Estimates, from a fitted model

Columns: ML-estimated volume per atom [Å³]; ML-estimated thermal conductivity [W m⁻¹ K⁻¹]
Ca5Ge2SeO12 = 13.5 1.78
HoCuPb = 22 3.27
Os0.8Au0.2B = 10.5 30.3
BaNdBiF11 = 16.0 1.04
CsH2PFeO3 = 15.4 1.50
monoclinic SrZn3N2Cl2 (#8) = 18.0 2.31
Bi1.88Sb0.12Te3 = 34 1.28
monoclinic ScH8Ag3F6 (#14) = 11.0 1.06
LaSn0.01C0.99N2I = 20 2.06
HoNiGe = 17.4 14.2
LuF5 = 14.6 2.05
Dy3Te4O12Cl = 16.4 1.19
Sb2Au5 = 19.4 24.2
TcH3O2Cl2S2 = 17.0 1.76
BFe0.98Pt0.02 = 8.3 19.8
AsN24I3 (R3m) = 18.4 1.76